Output of a DFT surrogate for materials that may not exist (not simulated directly)

Ta2AlNiB2 in Pmn21, #31 | ML-r²SCAN | bulk modulus: 245 GPa
CaGd2Al4SiO12 in I41/acd, #142 | ML-r²SCAN | mean electron mass: 9.4 m_e
crystalline AlTc deposited on HfO2, with 2 O/nm² at the interface | ML-r²SCAN (remark: a learned potential made the glass) | unrelaxed work of separation: 2.74 J/m²
AlGaN2(10-10)–ScNi5 interface | ML-r²SCAN with HSE06 band edges (remark: this method failed a lab check) | electron barrier: 2.01 eV
In7Ga21Sn2Se3S29 in P63mc, #186 | ML-r²SCAN and r²SCAN+rVV10 | static permittivity: 10.5
KTaO3(110) [Pm-3m] on Ga(111) [Cmce] | ML-r²SCAN+rVV10 (remark: this method failed a lab check) | work of separation: 0.91 J/m²
Tb6Ho6Ni2Te5Se5 (212) in P42/mmc, #131 | ML-r²SCAN | surface energy: 0.76 J/m2
Li8N2Te in I41md, #109, Zn on the N site (Zn_N), defect formation energy minimized over growth conditions | ML-r²SCAN with HSE06 band edges (remark: further charges may be stable) | formation energy with Fermi level in mid gap: 3.05 eV
Sr3GaO2 in Pnma, (213) surface | ML-r²SCAN | work function: 2.39 eV
AgAlTe2(101) [I-42d]/Si(100) [Fd-3m] | ML-r²SCAN+rVV10 with HSE06 band edges | valence offset (film less substrate): -0.36 eV
ordered PdGe0.75Si0.25 in Pm, #6 | ML-r²SCAN | bulk modulus: 140 GPa
ζ-Fe2N-type Mo2C(111) covered by Cu(111) | ML-r²SCAN+rVV10 (remark: this method failed a lab check) | work of separation: 3.10 J/m²